This document contains no calculations or measurements, only machine-learned estimates of what each named method would give. Some random noise has been added.

For an interstitial Zr atom trapped by a vacancy whose nearest neighbours include three Be in Si (remark: all defects neutral), ML-HSE06 gives the stepwise interstitial binding energy as 2.76 eV.
The value we adopt for the ML-HSE06 pair binding strength (energy by which the neutral pair lies below its separate neutral constituents) of a pair of adjacent defects in germanium comprising one Re atom in place of a host Ge atom and one Au atom in place of a host Ge atom is about 0.2 eV.
The ML-HSE06 functional places the binding energy (energy released when two neutral defects form a neutral pair) for Cr at an interstitial site and an interstitial N atom in adjacent positions in the silicon lattice at about 1.84 eV.
The short answer is that the ML-HSE06 incremental interstitial binding energy for the Ru interstitial trapped by the vacancy-centred Ga2V cluster in Ge (remark: all defects neutral) is 3.5 eV.
The pair binding strength (energy by which the neutral pair lies below its separate neutral constituents) for the nearest-neighbour configuration of Re occupying one Ge site and Br on the Si sublattice in SiGe, ordered as zinc blende (the real alloy is random), according to ML-HSE06, is 1.6 eV.
For the neutral-pair binding energy for the Pd_i defect as a nearest neighbour of Fe substituting for Si in SiGe (F-43m), the ML-HSE06 value is 1.4 eV.
Density functional theory with ML-HSE06 puts the complex binding energy (sum of the two neutral formation energies minus that of the neutral pair) for interstitial Li and C on a host lattice site on neighbouring sites in Ge at -0.10 eV.
For substitutional Re on the Ge site adjacent to interstitial Hf in Ge (Fd-3m) (remark: all defects neutral), the ML-HSE06 pair binding energy is about 2.05 eV.
At the ML-HSE06 level, the interstitial binding energy (relative to the existing neutral cluster and a distant neutral interstitial, positive if bound) for a single N interstitial trapped by a complex of one vacancy and one Mg on adjoining lattice sites in germanium is 3.34 eV.
For the sequential binding energy (energy with which the preformed neutral cluster holds one further neutral interstitial) of a single F interstitial held at a single As2V defect in Ge, ML-HSE06 yields 1.8 eV.
